At the ML-DFT (r2SCAN) level, Ti as a dilute alloying solute in Ni shows a solution energy relative to the elemental solute of -1.45 eV.
According to ML-DFT (r2SCAN), the (111) surface of Ba2AgGa3 in Fddd has a surface energy σ of 0.58 J/m2.
According to ML-DFT (r2SCAN), monoclinic YCo3Pb3F18 in C2, monoclinic has a G of 22.5 GPa.
According to ML-r2SCAN+rVV10, orthorhombic NaPa6HgS3Cl27 in Pnma, orthorhombic has a mh* of 9.3 m0.
At the ML-hybrid DFT (HSE06) level, LiCaGdF6 in P3 shows an estimated energy gap of 9.65 eV.
At the ML-r2SCAN+rVV10 level, a (010)-oriented surface of monoclinic Sb3O4F in Cc, monoclinic shows an ionization potential of 6.03 eV.
At the ML-hybrid DFT (HSE06) level, monoclinic BiPaS4 in C2/m, monoclinic shows an optical permittivity ε_opt of 7.21.
According to ML-DFT (r2SCAN), Au as a dilute alloying solute in bcc Ta has a solution energy relative to the elemental solute of -0.37 eV.
According to ML-r2SCAN+rVV10, amorphous Ag2Se3 (remark: a learned potential made the glass) has a mass density of 6.60 g cm⁻³.
According to ML-hybrid DFT (HSE06), S on F's site in ZnTaO3F in P-1 (remark: further charges may be stable) has a trap level Et − Ev (+1/0) of 2.69 eV.
At the ML-r2SCAN+rVV10 level, CrRhS3 in P21/m shows a mh* of 1.57 m0.
According to ML-r2SCAN+rVV10 with HSE06 band edges, a N substitutional on Se (N_Se) in monoclinic Bi24RhSb7Se48 in Cm, monoclinic (at the defect's most favorable μ limit) (remark: further charges may be stable) has a defect formation energy at mid-gap of 2.90 eV.
According to ML-DFT (r2SCAN), rhombohedral Ca2SeIr in R3m, rhombohedral has a free-carrier plasma frequency of 2.81 eV.
At the ML-r2SCAN+rVV10 with HSE06 band edges level, MgCO3 (10−14) with a Pd (111) overlayer shows an n-type SBH of 3.28 eV.
At the ML-r2SCAN on a learned potential's paths level, Si migration by the vacancy mechanism in TaSi2 in P6422 (path: the easiest) shows an activation energy for migration of 0.48 eV.
According to ML-r2SCAN+rVV10, HfSi (111) with a Tl (0001) overlayer (remark: this method failed a lab check) has an interface separation energy of 1.32 J/m2.